Estimated by a model fitted to DFT

compound; method; remark; work of separation [J m-2]
Cs2ZrCl6(110) on Cu2GeS3(010); ML-estimated r2SCAN+rVV10; -; 0.3
PtSn2(110) on PrScO3(001); ML-estimated r2SCAN+rVV10; this method failed a lab check: work of separation; 1